Calculated results with some random noise added

formula, space group, case, method, result
monoclinic HfO2, P21/c, nearest-neighbour configuration of a single N atom replacing O and N occupying one O site, approximate HSE06, binding energy (positive if they attract) (N_O(-1) + N_O(-1) → N_O–N_O(-2)) -0.17 eV
4H-SiC, -, Al on Si's site next to interstitial C, approximate HSE06, association energy for Al_Si(-1) + C_i(+2) → Al_Si–C_i(+1) 1.43 eV
silicon, -, B_Si-C_i pair, approximate HSE06, defect-pair binding energy for B_Si(-1) + C_i(+1) + h⁺ → B_Si–C_i(+1) 1.61 eV
diamond (C), -, N in place of one C atom paired with a Si_C substitution, approximate HSE06, (0/-1) level measured from the valence band maximum 4.16 eV
zinc-blende GaAs, F-43m, nearest-neighbor pair of tin at a gallium site and indium in place of one gallium atom, approximate HSE06, binding energy of the neutral pair -0.33 eV
WSe2, P63/mmc, "interstitial As [0], bulk 2H, unpaired electrons: 1", approximate r2SCAN, migration barrier (within the (0 0 1) plane) 0.87 eV
quartz (SiO2), P3221, P_Si-O_i pair, approximate HSE06, charge-conserving binding energy for P_Si(+1) + O_i(-1) → P_Si–O_i(0) 1.7 eV
β-Ga2O3, -, extra Li atom between lattice sites and Fe on the Ga sublattice side by side, approximate HSE06, charge-conserving binding energy for Fe_Ga(+1) + Li_i(+1) → Fe_Ga–Li_i(+2) -0.48 eV